# ML estimates for possibly hypothetical materials (not calculations)

a-Al-Si-Sr-Y-O (cation ratio Al:Si:Sr:Y = 51:34:8:7) by ML-DFT (r2SCAN) (remark: a learned potential made the glass) -> estimated gap with tail states 4.41 eV
a-Ge-Al-Ti-O (cation ratio Ge:Al:Ti = 49:29:22) by ML-hybrid DFT (HSE06) (remark: a learned potential made the glass) -> estimated gap with tail states 4.52 eV
amorphous Sb18Ge22Se60 by ML-hybrid DFT (HSE06) (remark: a learned potential made the glass) -> estimated gap without tail states 2.04 eV
a-Al-Ta-Si-O (cation ratio Al:Ta:Si = 50:29:21) by ML-hybrid DFT (HSE06) (remark: a learned potential made the glass) -> estimated gap with tail states 4.98 eV
a-Y27.3Sc11.9Sr3.4O47.6N9.8 by ML-hybrid DFT (HSE06) (remark: a learned potential made the glass) -> estimated gap with tail states 3.62 eV
amorphous arsenic-antimony-tellurium-selenium (45 at.% As, 17 at.% Sb, 9 at.% Te and 29 at.% Se) by ML-r²SCAN+D3 (remark: a learned potential made the glass) -> estimated gap without tail states 1.30 eV
amorphous Pt58Si42 oxide by ML-hybrid DFT (HSE06) (remark: a learned potential made the glass) -> estimated gap with tail states 4.05 eV
amorphous germanium-arsenic-antimony-tellurium-selenium (12 at.% Ge, 34 at.% As, 19 at.% Sb, 20 at.% Te and 15 at.% Se) by ML-r²SCAN+D3 (remark: a learned potential made the glass) -> estimated gap without tail states 1.14 eV
a-Si26.3Al9.7O57.6N6.4 by ML-DFT (r2SCAN) (remark: a learned potential made the glass) -> estimated gap with tail states 4.17 eV
amorphous antimony-tellurium-sulfur (25 at.% Sb, 30 at.% Te and 45 at.% S) by ML-hybrid DFT (HSE06) (remark: a learned potential made the glass) -> estimated gap without tail states 1.42 eV
a-Si-Y-Al-La-O (cation ratio Si:Y:Al:La = 72:19:6:3) by ML-DFT (r2SCAN) (remark: a learned potential made the glass) -> estimated gap with tail states 4.67 eV
amorphous Y52Si48 oxide by ML-DFT (r2SCAN) (remark: a learned potential made the glass) -> estimated gap with tail states 4.62 eV
amorphous La-doped SiO2 (16 cation % La) by ML-hybrid DFT (HSE06) (remark: a learned potential made the glass) -> estimated gap with tail states 5.88 eV
a-Si17Al10.6Ta7.8O54.9N9.7 by ML-hybrid DFT (HSE06) (remark: a learned potential made the glass) -> estimated gap with tail states 3.97 eV
amorphous Sr-doped SiO2 (23 cation % Sr) by ML-hybrid DFT (HSE06) (remark: a learned potential made the glass) -> estimated gap with tail states 5.41 eV
amorphous As12Se65S23 by ML-hybrid DFT (HSE06) (remark: a learned potential made the glass) -> estimated gap without tail states 2.36 eV
a-Y33.4Sr4.9Ti2.9O54.7N4.1 by ML-DFT (r2SCAN) (remark: a learned potential made the glass) -> estimated gap with tail states 3.05 eV
amorphous Ge73Al16Pu11 oxynitride with 35% N by ML-DFT (r2SCAN) (remark: a learned potential made the glass) -> estimated gap with tail states 2.34 eV
amorphous Sb34As24Ga17Te25 by ML-hybrid DFT (HSE06) (remark: a learned potential made the glass) -> estimated gap without tail states 1.36 eV
a-La31.4Si8.4O53N7.2 by ML-hybrid DFT (HSE06) (remark: a learned potential made the glass) -> estimated gap with tail states 4.12 eV
amorphous Si57Mg43 oxynitride with 13% N by ML-hybrid DFT (HSE06) (remark: a learned potential made the glass) -> estimated gap with tail states 4.58 eV
amorphous germanium-arsenic-antimony-selenium-oxygen (6 at.% Ge, 18 at.% As, 23 at.% Sb, 42 at.% Se and 11 at.% O) by ML-hybrid DFT (HSE06) (remark: a learned potential made the glass) -> estimated gap without tail states 2.06 eV
amorphous Si48Al45Y4Ta3 oxide by ML-DFT (r2SCAN) (remark: a learned potential made the glass) -> estimated gap with tail states 4.44 eV
amorphous Si14Sb7Se46Te33 by ML-r²SCAN+D3 (remark: a learned potential made the glass) -> estimated gap without tail states 1.32 eV